These calculated values have been blurred a little, so none is exact

Calculations on interstitial Ni, q = +2 in MgO (rock-salt, unpaired electrons: 2) with approximate r2SCAN yield a migration barrier (in all three dimensions) of 0.21 eV.

Calculations on a Mg atom occupying a Hf site beside Mg replacing a Hf atom in HfO2 (Pca21) with approximate HSE06 (remark: the host may rearrange around Mg_Hf(0)) yield a binding energy of the -2 complex of 0.86 eV.

With approximate HSE06, we obtain for the O vacancy with one Sn atom in place of a host Ga atom as its nearest neighbour in β-Ga2O3 a fixed-charge binding energy for Sn_Ga(+1) + v_O(0) → Sn_Ga–v_O(+1) of 0.13 eV.

With approximate HSE06, we obtain for Ta in place of one Hf atom next to a Zr vacancy in Hf0.5Zr0.5O2 in hafnia's polar orthorhombic form, with Hf and Zr in alternate (001) planes (remark: Ta_Hf–v_Zr can rearrange into a lower defect; v_Zr can rearrange into a lower defect) a pair binding energy at total charge -3 of 0.58 eV.

Calculations on the S_Si–V_Si complex [+1] in SiC (P63mc) (4H, unpaired electrons: 1) with approximate r2SCAN yield an energy barrier for diffusion (excluding formation) (within the (0 0 1) plane) of 5.66 eV.

With approximate HSE06, we obtain for C replacing an O atom next to Cl in place of one O atom in monoclinic ZrO2 (remark: a level of C_O–Cl_O may be missing) a distance of the +3/-1 level below the conduction band of 2.5 eV.

Calculations on the N_i defect directly beside one O atom in place of a host N atom in wurtzite AlN with approximate HSE06 (remark: O_N–N_i(+3) is lower with its parts further apart; the host may rearrange around O_N–N_i(+3)) yield an association energy for O_N(+1) + N_i(+2) → O_N–N_i(+3) of -1.52 eV.

Calculations on substitutional fluorine on the sulfur sublattice paired with fluorine at a sulfur site in molybdenite (MoS2) (P63/mmc) with approximate HSE06 yield a binding energy (attraction positive) for F_S(0) + F_S(0) → F_S–F_S(0) of 0.24 eV.

With approximate HSE06, we obtain for a nearest-neighbor pair of Zn at an In site and substitutional Si on the In sublattice in bixbyite In2O3 a binding energy associated with Si_In(+1) + Zn_In(-1) → Si_In–Zn_In(0) of 0.22 eV.

With approximate HSE06, we obtain for substitutional Hf on the La sublattice paired with a missing O atom in A-type La2O3 a ε(+2/+1) measured down from the conduction band edge of 0.79 eV.

Calculations on the nearest-neighbour configuration of one Be atom in place of a host B atom and the N monovacancy in BN (F-43m) with approximate HSE06 (remark: v_N can rearrange into a lower defect) yield a charge-conserving binding energy for Be_B(-1) + v_N(+2) → Be_B–v_N(+1) of 1.91 eV.

Calculations on Mg at a site normally held by Ga directly beside a vacancy left by a missing Ga atom in wurtzite GaN with approximate HSE06 (remark: Mg_Ga–v_Ga can rearrange into a lower defect) yield a (-2/-3) level measured from the valence band maximum of 2.48 eV.

With approximate HSE06, we obtain for interstitial H adjacent to one N atom in place of a host O atom in theta-Al2O3 a transition level above valence band (+2/0) of 0.61 eV.

Calculations on a nearest-neighbor pair of interstitial sodium and gold substituting for silicon in silicon with approximate HSE06 (remark: at or just beyond a band edge in HSE06) yield a (+2/+1) level measured from the valence band maximum of 0.09 eV.